Estimated by a model fitted to DFT

formula  symmetry  system  functional  remark  result
diamond-cubic Ge  Fd-3m  C substituting for Ge as a nearest neighbour of a single C interstitial  ML-predicted HSE06  -  association energy for C_Ge(0) + C_i(-1) → C_Ge–C_i(-1) 1.43 eV
m-ZrO2  -  single N atom replacing O with Re substituting for Zr as its nearest neighbour  ML-estimated HSE06  -  binding energy (positive if they attract) (between neutral defects) 2.85 eV
wurtzite AlN  P63mc  Fe_Al-Mg_Al complex  ML-predicted HSE06  shallow levels aren't counted  E(0/-1) − E_VBM 1.09 eV
4H-SiC  -  1NN complex of one Co atom in place of a host Si atom with one B atom in place of a host C atom  surrogate HSE06  -  binding energy (positive if they attract) (B_C(-1) + Co_Si(-1) → B_C–Co_Si(-2)) -0.23 eV
beta-Si3N4  -  nearest-neighbour pair of a single Ta atom replacing Si and a single C atom replacing N  ML-HSE06  -  binding energy evaluated at the valence band's top -0.88 eV
zinc-blende CdTe  F-43m  P on the Te sublattice adjacent to Sn on the Cd sublattice  ML-HSE06  -  binding energy of the pair in charge state -1 0.42 eV
ZnO  P63mc  vacancy-mediated titanium diffusion, wurtzite, on Zn's site, paired with a vacancy of Zn, charge -1  ML-predicted r2SCAN  -  migration enthalpy 1.38 eV
diamond  -  Co on C's site next to interstitial Co  surrogate HSE06  -  pair binding energy (Co_C(-1) + Co_i(0) → Co_C–Co_i(-1)) 2 eV
monoclinic HfO2  -  substitutional Nb on the Hf site and the Cr interstitial on neighbouring sites  estimated HSE06  shallow levels aren't counted  transition level for +3/+2 relative to the VBM 2.62 eV
wurtzite GaN  -  nearest-neighbour pair of the C_N substitutional defect and one Mn atom in an interstitial position  ML-predicted HSE06  -  binding energy (positive if they attract) (C_N(0) + Mn_i(+2) → C_N–Mn_i(+2)) 2.24 eV
θ-Al2O3  C2/m  Ga_Al-Sn_Al complex  surrogate HSE06  -  binding energy (Fermi level at the valence band's top) 0 eV
fluorite CaF2  -  Sn substituting for Ca next to a Cu interstitial  surrogate HSE06  shallow levels aren't counted  transition level above valence band (+3/+1) 4.72 eV
InGaZnO4  P2/m  Zr occupying one Ga site paired with Fe at an interstitial site at nearest-neighbour distance, an ordered alloy  estimated HSE06  shallow levels aren't counted  ε(+3/+2) referenced to the valence band edge 1.32 eV
Si  -  defect pair of the silicon self-interstitial and the vanadium interstitial  ML-estimated HSE  -  pair binding energy for Si_i^{×} + vanadium_i^{•} → (Si_i-vanadium_i)^{•} (> 0 is attractive) 2.25 eV
low quartz (SiO2)  -  Li at an interstitial site with C on the O sublattice as its nearest neighbour  surrogate HSE06  shallow levels aren't counted  +3/+2 thermodynamic level (from VBM) 1.06 eV
HfZrO4  Pc  Fe_i interstitial beside Zr on the Hf site, an ordered alloy  ML-HSE06  -  fixed-charge binding energy for Zr_Hf(0) + Fe_i(+3) → Zr_Hf–Fe_i(+3) 0.14 eV
β-Ga2O3  -  extra Cr atom between lattice sites in the first coordination shell of one Zn atom in place of a host Ga atom  estimated HSE06  -  fixed-charge binding energy (q = +2) 1.73 eV
CuAu-I ordered InGaAs2  -  Ca_Ga-Sr_In complex, an ordered alloy  ML-HSE06  -  fixed-charge binding energy for Ca_Ga(-1) + Sr_In(-1) + h⁺ → Ca_Ga–Sr_In(-1) -0.14 eV
rutile SnO2  -  Li replacing a Sn atom next to Mg replacing a Sn atom  ML-HSE06  shallow levels aren't counted  transition level above valence band (0/-1) 1.01 eV
bixbyite In2O3  -  In on O's site next to a vacancy of In  estimated HSE06  shallow levels aren't counted  ε(+2/+1) referenced to the valence band edge 2.13 eV
wurtzite BeO  -  Ga_Be-I_O pair  estimated HSE06  -  binding energy for all-neutral constituents 3.74 eV
rock-salt MgO  -  extra, interstitial hydrogen atom beside a cobalt interstitial  ML-predicted HSE06  shallow levels aren't counted  -1/-2 level, VBM-referenced 6.5 eV
hexagonal La2O3  P-3m1  nearest-neighbor pair of an extra, interstitial hydrogen atom and lithium on the lanthanum site  ML-estimated HSE06  -  binding energy of the complex formed via Li_La(-2) + H_i(+1) → Li_La–H_i(-1) 0.99 eV
TiO2  -  diffusing Co interstitials, q = +2, rutile  ML-r2SCAN  -  hopping barrier for long-range diffusion 0.75 eV